Estimated by a model fitted to DFT

Q: What does ML-predicted r²SCAN+rVV10 give for Ti2GaN(0001)/YbPd(111)?
A: The ideal work of separation (W_sep) is 3.5 J/m².

Task: estimate the ML-predicted r²SCAN+rVV10 result for LaCu2(10-11)/Cu3Ge(001).
Answer: ideal work of separation (W_sep) 2.49 J/m²

Q: What does ML-predicted r²SCAN+rVV10 give for F-43m BeS(111)B on P-3m1 SnSe2(0001)?
A: The ideal work of separation (W_sep) is 0.44 J/m².

Task: estimate the ML-predicted r²SCAN+rVV10 result for Pm-3n V3Sb(100) on Pnma TiSi(210).
Answer: ideal work of separation (W_sep) 3.65 J/m²